Surrogate-model predictions

compound & functional & remark & work of separation W_sep [J m-2] \\
\hline
Pb(111) on Cu2O(111) (cuprite structure) & surrogate r2SCAN+rVV10 & this method failed a lab check: a work of adhesion's change between two substrates & 1.2 \\